Output of a DFT surrogate.

ML-r2SCAN meta-GGA run on La(ONa)2Cl (P21/m) finished: estimated band-gap energy = 4.0 eV
ML-r2SCAN+rVV10 run on C11H11N3O7 (P-1) finished: estimated band-gap energy = 2.5 eV
ML-r2SCAN meta-GGA run on monoclinic NdPO4 (remark: 4f levels left out) finished: estimated band-gap energy = 6.3 eV
ML-r2SCAN meta-GGA run on PdAg2 (I4/mmm) finished: estimated band-gap energy = 0.0 eV
ML-r2SCAN meta-GGA run on Pd2ZrIrAg2Al3 (Amm2) finished: estimated band-gap energy = 0.0 eV
ML-r2SCAN meta-GGA run on Na2MgIn4Rh3O10 (Amm2) finished: estimated band-gap energy = 0.0 eV
ML-r2SCAN meta-GGA run on Ba2Cu5Sb4Pt3 (I4mm) finished: estimated band-gap energy = 0.0 eV
ML-r2SCAN meta-GGA run on HoIr3Si2 (P6/mmm) (remark: 4f levels left out) finished: estimated band-gap energy = 0.0 eV